Crystal  Space group  Functional  Estimated E_onset − Eg [eV]
Pt3NiSrO8  R-3m, no. 166  ML-r2SCAN+U shifted to the HSE06 gap  0.211